Values estimated by a neural network for possibly hypothetical materials (not first-principles results)

Q: What does ML-DD-RSH-CAM give for F_S in Be1 S1 (P6_3mc) (remark: further charges may be stable)?
A: The donor level (+1/0) above Ev is 4.16 eV.